These notes report only estimates from a machine-learned model of what the named methods would give, not calculations or measurements. Some random noise has been added.

ML-estimated HSE06 predicts the E_bind (neutral defects, energy released on pairing) for the Hf_Ge–Pd_i complex in zinc-blende SiGe (F-43m, an ordered alloy) to be about 1.84 eV.
The ML-estimated HSE06 data give the total vacancy-dopant binding energy for a cluster of one Be and two Zn substituted next to a vacancy in diamond cubic elemental silicon (Fd-3m) (remark: all defects neutral) as 4.99 eV.
ML-estimated HSE06 incremental interstitial binding energy for a vacancy decorated with four B on adjacent substitutional sites in Ge with the Ru interstitial attached (remark: all defects neutral): about 4.02 eV.
The ML-estimated HSE06 result for the binding energy (> 0 is attractive) for neutral pair from neutral constituents of the Sn-Ta pair (Sn_Si–Ta_i) in silicon (Si) is about 0.5 eV.
Within ML-estimated HSE06, the pairing energy (isolated defects minus complex) for neutral pair from neutral constituents for the niobium–fluorine complex (Nb<sub>Ge</sub>–F<sub>Ge</sub>) in α-germanium comes to about 2.0 eV.
The table lists the ML-estimated HSE06 binding energy (positive if they attract) (between neutral defects) for H on Ge's site next to interstitial Cu in diamond-cubic Ge (Fd-3m) as 2.62 eV.
For the Au interstitial trapped by the vacancy-centred InV cluster in diamond-cubic Ge, the interstitial detachment energy (cost of moving the added interstitial far from the cluster, all species neutral) expected from ML-estimated HSE06 is 4.09 eV.
The ML-estimated HSE06 functional places the binding energy of the complex (isolated defects minus complex) for neutral defects for P on Ge's site next to Se on Ge's site in diamond-cubic Ge (Fd-3m) at 1.0 eV.
The ML-estimated HSE06 result for the association energy for neutral pair from neutral constituents (isolated defects minus complex) of F(Ge)-F(Ge) in diamond-cubic Ge is about 1.8 eV.
Evaluating the binding energy E$_b$ (neutral defects, energy released on pairing) for a complex of Br substituting for Si and an O interstitial defect in zinc blende SiGe (long-range-ordered alloy) with ML-estimated HSE06 gives 0.95 eV.
